- ZrSiTe–single-layer PtS2 interface: ML-r²SCAN+rVV10 with HSE06 band edges (remark: this method failed a lab check) barrier height ΦBn 0.83 eV